Surrogate-model predictions

formula & space group & system & method & result \\
\hline
HfZrO4 & Pc & Lu replacing a Zr atom paired with P on the O site, an ordered alloy & estimated HSE06 & energy released by the reaction Lu_Zr(-1) + P_O(+3) → Lu_Zr–P_O(+2) 0.71 eV \\
wurtzite AlN & P63mc & Br on N's site next to Zn on Al's site & estimated HSE06 & pair binding energy for a Fermi level at the valence band's top 0.7 eV \\
hexagonal GeO2 & - & Ta on the Ge sublattice as a nearest neighbour of Na at an interstitial site & ML-estimated HSE06 & complex binding energy, Ta_Ge(+1) + Na_i(+1) → Ta_Ge–Na_i(+2) -0.54 eV \\
β-Ga2O3 & C2/m & 1NN complex of Fe at an interstitial site with In on the Ga sublattice & estimated HSE06 & stabilization energy of the pair in In_Ga(0) + Fe_i(+1) → In_Ga–Fe_i(+1) -0.04 eV \\
ZB GaAs & - & C replacing a Ga atom next to a Zn_Ga substitution & ML-predicted HSE06 & binding energy at E_F = the conduction band's bottom 0.28 eV \\
bixbyite In2O3 & - & interstitial H next to interstitial H & estimated HSE06 & pair binding energy for a Fermi level at the host's own trapped hole's level -0.28 eV \\
C-type Y2O3 & - & Al-on-Y substitution directly beside substitutional Cu on the Y site & surrogate HSE06 & charge-neutral pair binding energy 0.94 eV \\
HfSiO4 & I41/amd & interstitial Ar diffusion, zircon-type, charge 0 & surrogate r2SCAN & diffusion barrier 0.15 eV \\